Estimates for ideal, clean interfaces

Task: estimate the ML-r2SCAN+rVV10 result for Im-3m Nb(110) on F-43m SiGe(110) (remark: this method failed a lab check: work of separation).
Answer: W$_{sep}$ 3.41 J/m2

Q: What does ML-r2SCAN+rVV10 give for Cmcm Zr3AlN(001) on P63/mmc Ti2GaN(0001)?
A: The W$_{sep}$ is 3.58 J/m2.